These calculated values have been blurred a little, so none is exact

When Cl in place of one O atom in monoclinic ZrO2 in P21/c is calculated with approximate HSE06 (remark: the host may rearrange around Cl_O(+3)), the transition level above valence band (+3/+1) is 0.5 eV.
When a complex of lanthanum on the hafnium site and yttrium replacing a hafnium atom in ferroelectric orthorhombic HfO2 is calculated with approximate HSE06 (remark: the host may rearrange around La_Hf–Y_Hf(+2); the host may rearrange around La_Hf–Y_Hf(+1)), the +2/+1 level, VBM-referenced is 0.68 eV.
When diffusing Ta interstitials with charge +3 in Ga2O3 (β-phase) is calculated with approximate HSE06 (remark: In r2SCAN a form with the displaced host atom further from the guest, or the host further rearranged, lies up to 0.5 eV below the lowest compact form), the migration barrier (along [0 0 1]) is 1.29 eV.
We ran approximate HSE06 on the N_O-Si_Ge pair in quartz-type GeO2 (remark: the host may rearrange around N_O–Si_Ge(+2); the host may rearrange around N_O(+2)) and found that its binding energy associated with N_O(+2) + Si_Ge(0) → N_O–Si_Ge(+2) is -0.48 eV.
We ran approximate HSE06 on the Zr-on-Al substitution with the Zr-on-Al substitution as its nearest neighbour in α-Al2O3 in R-3c and found that its binding energy (positive if they attract) (Zr_Al(-1) + Zr_Al(0) → Zr_Al–Zr_Al(-1)) is 2.34 eV.
When the Cl_C-P_C pair in 4H-SiC is calculated with approximate HSE06, the +3/+2 transition level relative to the CBM (downward) is 1.66 eV.
When the V_N-H_i complex in β-Si3N4 is calculated with approximate HSE06 (remark: the host may rearrange around v_N–H_i(0)), the neutral binding energy is 3.73 eV.
When a nearest-neighbor pair of an O_i interstitial and an O interstitial in hexagonal La2O3 in P-3m1 is calculated with approximate HSE06 (remark: the host may rearrange around O_i(+2)), the binding energy for O_i(0) + O_i(+2) → O_i–O_i(+2) is -0.26 eV.
When the H_i defect next to La occupying one Hf site in Hf0.5Zr0.5O2 in hafnia's polar orthorhombic form, with Hf and Zr in alternate (001) planes is calculated with approximate HSE06, the complex binding energy with E_F at mid-gap is 0.08 eV.
We ran approximate HSE06 on an empty Al lattice site in the first coordination shell of substitutional O on the N site in wurtzite AlN and found that its 0/-1 transition level relative to the CBM (downward) is 4.1 eV.
When Bi on Si's site next to Pt on Si's site in c-Si is calculated with approximate HSE06, the binding energy for all-neutral constituents is 0.59 eV.